Estimated by a model fitted to DFT

B interstitial in ZrN (space group Fm-3m) (rock-salt) was studied in ML-predicted r2SCAN, where its rate-limiting migration barrier equals 1.61 eV.
Within ML-r2SCAN, In-site Ni with an adjacent In vacancy in charge state -2 in In2O3 (space group Ia-3) (bixbyite) is found to have a diffusion barrier of 2.25 eV.